Estimates, from a fitted model

# ML-estimated total thermal conductivity [W/(m K)]; ML-estimated shear modulus [GPa]; ML-estimated formation enthalpy [eV per atom]; ML-estimated atomic volume [Å³]; ML-estimated bulk modulus [GPa]
GePbS$_{2}$, 0.84 17.5 -0.47 23 40.8
La$_{2}$HfSiAg$_{8}$S$_{11}$, 0.272 19.0 -0.96 22 55
Al$_{0.71}$B$_{0.29}$As, 24.4 53 -0.36 19.9 88
Y$_{2}$Zr$_{2}$O$_{7}$, 2.21 92 -3.84 13.1 167
ZnBr, 3.25 9.5 -0.95 27 18.8
Zn0.2Mn0.8S, 3.47 21.8 -1.00 20 59
MgSnAs$_{2}$, 5.6 23.6 -0.37 27 54
In$_{0.97}$Ga$_{0.03}$N, 49.7 59 -0.10 15.2 131
K$_{2}$CuO$_{2}$, 2.49 18.8 -1.29 18.2 43.9
Cd0.91Pd0.09O, 4.31 42.3 -1.24 13.2 143
K0.9Rb0.1I, 1.58 5.8 -1.69 45 12.1
Mg$_{0.91}$Sr$_{0.09}$I$_{2}$, 1.05 10.1 -1.32 35 17.9
Gd$_{2.95}$Pb$_{0.05}$Fe$_{5}$O$_{12}$, 4.32 70 -2.53 12.1 156
ZrMnFeSb$_{3}$, 7.4 44.6 -0.41 21 72
Na$_{3}$GaAs$_{2}$, 1.67 15.9 -0.54 24 30.0
Cu$_{3}$NbS$_{3.3}$Se$_{0.7}$, 2.88 26.8 -0.69 21 44.7